Values estimated by a neural network for real and hypothetical materials:

Task: estimate the ML-r²SCAN+rVV10 result for Si$_{20}$Ta$_{14.5}$O$_{44.6}$N$_{21}$ glass (remark: a learned potential made the glass).
Answer: E-modulus 112 GPa

Task: estimate the ML-PBEsol result for Tl$_3$Co$_4$AuSe$_8$ (space group #187).
Answer: electrical resistivity at 300 K 78 μΩ·cm